Learned estimates of DFT results for known or invented materials

nickel in iridium at 500 K
functional: ML-r²SCAN
Gibbs free energy of grain boundary segregation: -0.23 eV

cobalt in ruthenium at 550 K
functional: ML-r²SCAN
Gibbs free energy of grain boundary segregation: -0.33 eV

gold in copper at 550 K
functional: ML-r²SCAN
Gibbs free energy of grain boundary segregation: -0.33 eV

Hg solute in hcp Co at 600 K
functional: ML-r²SCAN
Gibbs free energy of grain boundary segregation: -0.63 eV

chromium in tantalum at 650 K
functional: ML-r²SCAN
Gibbs free energy of grain boundary segregation: -0.62 eV

hafnium in copper at 450 K
functional: ML-r²SCAN
Gibbs free energy of grain boundary segregation: -0.87 eV

iodine in nickel at 700 K
functional: ML-r²SCAN
Gibbs free energy of grain boundary segregation: -1.31 eV

Mg solute in hcp Co at 900 K
functional: ML-r²SCAN
Gibbs free energy of grain boundary segregation: -0.45 eV

mercury in molybdenum at 600 K
functional: ML-r²SCAN
Gibbs free energy of grain boundary segregation: -1.28 eV

palladium in gold at 500 K
functional: ML-r²SCAN
Gibbs free energy of grain boundary segregation: -0.05 eV

Pd solute in hcp Co at 900 K
functional: ML-r²SCAN
Gibbs free energy of grain boundary segregation: -0.26 eV

oxygen in nickel at 900 K
functional: ML-r²SCAN
Gibbs free energy of grain boundary segregation: -1.26 eV

yttrium in copper at 650 K
functional: ML-r²SCAN
Gibbs free energy of grain boundary segregation: -1.43 eV

zirconium in titanium at 800 K
functional: ML-r²SCAN
Gibbs free energy of grain boundary segregation: -0.16 eV

Bi in Cu at 850 K
functional: ML-r²SCAN
Gibbs free energy of grain boundary segregation: -1.01 eV

Cl in Ag at 600 K
functional: ML-r²SCAN
Gibbs free energy of grain boundary segregation: -0.49 eV